# Values estimated by a neural network for known or invented materials (not first-principles results)

We ran ML-DFT (r2SCAN) on a crystalline NbC/Al$_2$O$_3$ stack, with 4.5 O/nm² at the interface (remark: a learned potential made the glass) and found that its ideal work of separation with unrelaxed surfaces is 2.39 J/m^2.

We ran ML-DFT (r2SCAN) on the Co_Ge–Ge_Co double antisite in TmCoGe [Pnma, no. 62] (charge: 0) and found that its E$_f$ (close antisite pair) is 2.12 eV.

We ran ML-r2SCAN+rVV10 on the As_Se–Se_As double antisite in Cu$_2$AgAs$_3$Se$_3$ [Pc, no. 7] (charge: 0) and found that its E$_f$ (close antisite pair) is 0.62 eV.

When ThZnN$_2$ [R3m, no. 160] is calculated with ML-hybrid DFT (HSE06), the predicted band-gap energy is 2.53 eV.

We ran ML-DFT (r2SCAN) on a Ti$_3$Ga/SiO$_2$ stack (remark: a learned potential made the glass; this method failed a lab check) and found that its Φ$_m$,eff is 3.96 eV.

We ran ML-r2SCAN with HSE06 band edges on the Ni$_2$P/GaAs (001) interface (remark: this method failed a lab check) and found that its n-SBH is 0.76 eV.

When the neutral gallium vacancy (VGa) in Sc$_8$Ag$_4$Ga$_3$Zn [P4/mmm, no. 123] (Ga-rich) is calculated with ML-DFT (r2SCAN), the E$_f$ is 2.50 eV.

When the (10-14) surface of Fe7Na3 [R-3m] is calculated with ML-DFT (r2SCAN), the work function is 2.85 eV.

When the (100) surface of Cr5Si3 [I4/mcm] is calculated with an ML model of the study of adsorption in HSE06+D4 (starting from r2SCAN's structures), the N adsorption energy (HSE06+D4) is -1.13 eV.

When a-Te-As-Ge (27 at.% As and 25 at.% Ge, balance Te) is calculated with an ML model of a learned potential, the ρ is 5.17 g/cm3.

We ran ML-DFT (r2SCAN) on YAgZnF$_6$ [P$\bar{3}$1c, no. 163] and found that its ε$_{elec}$ from r2SCAN is 2.35.

We ran ML-DFT (r2SCAN) on an amorphous SiO$_2$/HfO$_2$ gate stack with 75% Sr–25% La oxide dipole layer (remark: a learned potential made the glass; this method failed a lab check; the HfO2 is largely crystalline) and found that its shift in threshold voltage is -1.059 V.

We ran ML-r2SCAN+rVV10 on CsTlSiTe3 [C2/m] and found that its heat of formation is -0.55 eV atom⁻¹.

We ran ML-r2SCAN+rVV10 on a-Zr$_{29.5}$Li$_{8.9}$Al$_{3.8}$O$_{35.3}$N$_{22.6}$ (remark: a learned potential made the glass) and found that its ρ is 4.95 g/cm3.

We ran ML-r2SCAN+rVV10 on ordered Zn$_{0.2}$Cd$_{0.8}$Se [R3m, no. 160] (at 300 K) and found that its lattice thermal conductivity κ$_{pure}$ of isotopically pure material is 4.2 W/(m·K).

We ran ML-DFT (r2SCAN) on LaRhAl$_{11}$ [F$\bar{4}$3c, no. 219] and found that its rigidity modulus is 47.1 GPa.

We ran ML-DFT (r2SCAN) on a crystalline Hf$_3$TaN$_4$/ZrO$_2$ stack, with 7 O/nm² at the interface (remark: a learned potential made the glass) and found that its ideal work of separation with unrelaxed surfaces is 5.40 J/m^2.

When MnAuB [P$\bar{6}$m2, no. 187] is calculated with ML-r2SCAN+rVV10, the rigidity modulus is 60 GPa.

We ran ML-DFT (r2SCAN) on the (10-11) surface of As [P63/mmc] and found that its work function is 4.75 eV.

When the Lu/Si (111) interface is calculated with ML-r2SCAN with HSE06 band edges (remark: this method failed a lab check), the n-SBH is 0.20 eV.

When a crystalline V$_3$Nb/Al$_2$O$_3$ stack, with 4.5 O/nm² at the interface is calculated with ML-DFT (r2SCAN) (remark: a learned potential made the glass; this method failed a lab check), the Φ$_m$,eff is 3.96 eV.

When ScY2O [P4mm] is calculated with ML-DFT (r2SCAN), the predicted band-gap energy is 0.00 eV.

When NaTa$_3$O$_8$ [Ibam, no. 72] is calculated with ML-DFT (r2SCAN), the hole effective mass is 2.33 m0.

We ran ML-r2SCAN+U on CuB2O4 [Pbam] and found that its heat of formation is -2.09 eV atom⁻¹.